{"formula": "Y5Ga2", "sg": "Imm2, No. 44", "xc": "ML-r2SCAN", "bare plasma frequency ω_pl [eV]": 1.62}
{"formula": "(112)-oriented SrNiBN surface", "sg": "P4/nmm, No. 129", "xc": "ML-r2SCAN", "WF [eV]": 2.61}
{"formula": "BaSr2Nb6Br20", "sg": "P21/m, No. 11", "xc": "ML-r2SCAN", "optical dielectric constant calculated with r2SCAN": 5.04}
{"formula": "(001)-oriented Cu2HgSnTe2S2 surface", "sg": "C2, No. 5", "xc": "ML-r2SCAN+rVV10", "E_surf [J/m²]": 0.45}
{"formula": "HfTi3V14Fe11Ni35", "sg": "R3m, No. 160", "xc": "ML-r2SCAN", "B_0 [GPa]": 198}
{"formula": "LaLiO2", "sg": "R-3m, No. 166", "xc": "ML-r2SCAN", "mean linear CTE at 300 K [×10⁻⁶ K⁻¹]": 12.9}
{"formula": "GaAs0.25Sb0.75/Al0.875Ga0.125Sb on GaSb(001)", "xc": "ML-HSE06 with spin–orbit coupling", "remark": "this method failed a lab check", "valence-band offset (GaAs0.25Sb0.75 minus Al0.875Ga0.125Sb) [eV]": 0.35}
{"formula": "melt-quenched amorphous Si0.72Al0.17Ca0.11O0.96N0.56", "xc": "ML-r2SCAN+rVV10", "remark": "a learned potential made the glass", "mass density [g/cm^3]": 2.77}